Rough figures, taken from calculations and perturbed at random.

For a system consisting of substitutional C on Si site 3 (2 Ti and 3 Si neighbors) in layer 1 of the a-Ti₀.₅₀Si₀.₅₀/Si interface (sample 4), the approximate r2SCAN (VASP, relaxed) E_seg relative to the bulk is -0.68 eV.
With the approximate HSE06 + spin-orbit coupling functional, the E_seg relative to the bulk for the Ga_Si defect with 2 Ge and 2 Si in its coordination shell at site 1 in plane 2 of the Si₀.₅Ge₀.₅/a-Ti₀.₅₀(Si,Ge)0.50 junction (wide sample 7) works out to about -0.8 eV.
The approximate HSE06 + spin-orbit coupling number for the E_seg relative to the bulk of As for Si in plane 4 (site 2, with 4 Si as neighbours) at a contact of amorphous Ti0.50Si0.50 on Si, sample 11 is about -0.4 eV.
Based on approximate HSE06 (VASP, unrelaxed), the E_seg relative to the bulk for P for Ge in plane 1 (site 7, with 3 Ti, 1 Ge and 2 Si as neighbours) at a contact of amorphous Ti0.50(Si,Ge)0.50 on Si0.5Ge0.5, wide sample 2 is estimated at about -1.1 eV.
Applied to substitutional Al on Si site 1 of plane 3, with 4 Si nearest neighbors, in sample 11 of an amorphous Ti₀.₅₀Si₀.₅₀ contact to Si, approximate r2SCAN (VASP, relaxed, cells: 2) gives the E_seg relative to the bulk as about -0.22 eV.
The E_seg relative to the bulk for Sn for Si in plane 5 (site 1, with 4 Si as neighbours) at a contact of amorphous Mo0.33Si0.67 on Si, sample 2, according to approximate HSE06 + spin-orbit coupling, is about 0.2 eV.
In approximate HSE06 + spin-orbit coupling, the E_seg relative to the bulk associated with substitutional Se on Ge site 1 (4 Ti, 2 Ge and 1 Si neighbors) in the amorphous Ti₀.₅₀(Si,Ge)0.50 contact film on Si₀.₅Ge₀.₅ (sample 22) is about -2.70 eV.
When the Ga-on-Si defect in atomic layer 5 (site 3, next to 4 Si atoms) of the Si/amorphous Ti₀.₅₀Si₀.₅₀ junction, wide sample 3 is treated with approximate HSE06 (VASP, unrelaxed), the E_seg relative to the bulk is about -1.17 eV.
The predicted E_seg relative to the bulk for the antimony dopant replacing silicon at film site 1, next to 1 Ti and 3 Si atoms, in sample 4 of an amorphous Ti₀.₅₀Si₀.₅₀ contact to silicon, using approximate HSE06 (VASP, unrelaxed, k points: 2, spin orbit: False), is about -0.56 eV.
